Surrogate-model predictions

Task: estimate the ML-predicted r2SCAN result for interstitial Cr atoms in charge state 0 in rhombohedral YOF.
Answer: activation energy for migration 1.79 eV

Q: What does estimated HSE06 give for W atom at an interstitial site [+3] in bixbyite In2O3?
A: The activation energy for migration is 1.79 eV.